Estimates for ideal, clean interfaces

Q: What does ML-estimated r²SCAN+rVV10 give for Al(111) on Nb2C(01−12) (anti-CdI2 structure) (remark: this method has passed no lab check, and failed one on pairs that react)?
A: The work of separation is 3.27 J m⁻².

Task: estimate the ML-estimated r²SCAN+rVV10 result for orthorhombic BaPd(010) covered by cubic YPt3(100).
Answer: work of separation 2.23 J m⁻²

Task: estimate the ML-estimated r²SCAN+rVV10 result for cubic Cu(111) covered by cubic YbHg(100).
Answer: work of separation 2.61 J m⁻²

Task: estimate the ML-estimated r²SCAN+rVV10 result for Pnma CaZrO3(010) on R3m BaTiO3(11-20).
Answer: work of separation 1.41 J m⁻²

Q: What does ML-estimated r²SCAN+rVV10 give for tetragonal Si3Ge(110) [diamond structure (100)] covered by cubic MgAu(110) (remark: this method failed a lab check: work of separation)?
A: The work of separation is 1.65 J m⁻².

Q: What does ML-estimated r²SCAN+rVV10 give for Fm-3m YSe(100) on P63/mmc MnAs(10-10)?
A: The work of separation is 1.2 J m⁻².

Task: estimate the ML-estimated r²SCAN+rVV10 result for Cmc21 ZrGeTe4(010) on Immm Rb2PtS2(011).
Answer: work of separation 0.26 J m⁻²

Q: What does ML-estimated r²SCAN+rVV10 give for cubic Si(100) covered by tetragonal TaAs(001) (remark: this method failed a lab check: work of separation)?
A: The work of separation is 3.57 J m⁻².

Task: estimate the ML-estimated r²SCAN+rVV10 result for orthorhombic Ni2Si(100) covered by tetragonal HfH2(101).
Answer: work of separation 3.16 J m⁻²

Task: estimate the ML-estimated r²SCAN+rVV10 result for cubic Na(100) covered by hexagonal C(0001).
Answer: work of separation 0.48 J m⁻²

Q: What does ML-estimated r²SCAN+rVV10 give for rhombohedral B6P(10-11) covered by rhombohedral PtCoO2(01-12) (remark: this method failed a lab check: work of separation)?
A: The work of separation is 2.9 J m⁻².

Task: estimate the ML-estimated r²SCAN+rVV10 result for tetragonal BiOBr(001) covered by cubic TiPtGe(100).
Answer: work of separation 0.52 J m⁻²

Q: What does ML-estimated r²SCAN+rVV10 give for trigonal Pr2O2S(01-11) covered by cubic Fe(100) (remark: this method failed a lab check: work of separation)?
A: The work of separation is 1.53 J m⁻².

Q: What does ML-estimated r²SCAN+rVV10 give for orthorhombic BaH2(100) covered by cubic CsCl(100)?
A: The work of separation is 0.43 J m⁻².

Task: estimate the ML-estimated r²SCAN+rVV10 result for orthorhombic K2Se3(010) covered by rhombohedral BaTiF6(01-12).
Answer: work of separation 0.52 J m⁻²

Task: estimate the ML-estimated r²SCAN+rVV10 result for trigonal CaI2(0001) covered by cubic CuAu3(110) (remark: this method failed a lab check: work of separation).
Answer: work of separation 0.41 J m⁻²

Q: What does ML-estimated r²SCAN+rVV10 give for orthorhombic Ga(100) covered by cubic Pd13Te3(111)?
A: The work of separation is 3.17 J m⁻².

Q: What does ML-estimated r²SCAN+rVV10 give for tetragonal CoF2(110) covered by cubic HoTl(110) (remark: this method failed a lab check: work of separation)?
A: The work of separation is 2.15 J m⁻².

Task: estimate the ML-estimated r²SCAN+rVV10 result for orthorhombic Ca3GeO(121) covered by orthorhombic WTe2(001) (remark: this method failed a lab check: work of separation).
Answer: work of separation 0.77 J m⁻²

Task: estimate the ML-estimated r²SCAN+rVV10 result for Hf(0001) in contact with anti-CdI2-structured Nb2C(0001) (remark: this method has passed no lab check, and failed one on pairs that react).
Answer: work of separation 4.57 J m⁻²

Task: estimate the ML-estimated r²SCAN+rVV10 result for orthorhombic SrSi6N8(110) covered by hexagonal Nd(0001) (remark: this method failed a lab check: work of separation).
Answer: work of separation 2.66 J m⁻²

Task: estimate the ML-estimated r²SCAN+rVV10 result for P63/mmc C(0001) on P4/nmm TaMoN(001).
Answer: work of separation 0.64 J m⁻²

Q: What does ML-estimated r²SCAN+rVV10 give for rhombohedral LaCuO2(01-12) covered by tetragonal MoO2(100) (remark: this method failed a lab check: work of separation)?
A: The work of separation is 0.8 J m⁻².

Task: estimate the ML-estimated r²SCAN+rVV10 result for cubic AcH2(110) covered by trigonal Zr5Te6(10-11).
Answer: work of separation 1.17 J m⁻²

Q: What does ML-estimated r²SCAN+rVV10 give for orthorhombic ZrSi2(021) covered by hexagonal Hf(10-11)?
A: The work of separation is 3.58 J m⁻².

Q: What does ML-estimated r²SCAN+rVV10 give for cubic PdAs2(100) covered by hexagonal NbN(10-12)?
A: The work of separation is 3.5 J m⁻².

Task: estimate the ML-estimated r²SCAN+rVV10 result for cubic Cs2PtCl6(110) covered by monoclinic HfS3(001).
Answer: work of separation 0.17 J m⁻²

Task: estimate the ML-estimated r²SCAN+rVV10 result for R-3m Y2C(0001) on I4/mmm TiH2(101).
Answer: work of separation 2.01 J m⁻²

Q: What does ML-estimated r²SCAN+rVV10 give for Pm-3m YMg(110) on I-42m Ag2ZnSnS4(001) (remark: this method failed a lab check: work of separation)?
A: The work of separation is 2.17 J m⁻².

Task: estimate the ML-estimated r²SCAN+rVV10 result for tetragonal HfO2(001) covered by tetragonal TaAs(001) (remark: this method failed a lab check: work of separation).
Answer: work of separation 1.33 J m⁻²

Q: What does ML-estimated r²SCAN+rVV10 give for cubic TlCl(110) covered by cubic Th(100) (remark: this method failed a lab check: work of separation)?
A: The work of separation is 1.12 J m⁻².

Task: estimate the ML-estimated r²SCAN+rVV10 result for P4/mmm CoPt(001) on P-3m1 SiTe2(01-11).
Answer: work of separation 3.41 J m⁻²